Machine-learning estimates, not calculations

ML-predicted HSE06 predicts that the C-on-Ge substitution and one F atom in place of a host Ge atom on neighbouring sites in Ge-I has a pair binding energy (C_Ge(0) + F_Ge(+1) → C_Ge–F_Ge(+1)) of 0.91 eV.
surrogate HSE06 gives a nearest-neighbor pair of a C_i interstitial and Sn substituting for Si in α-quartz SiO2 (remark: shallow levels aren't counted) a 0/-1 thermodynamic level (from VBM) of 5.18 eV.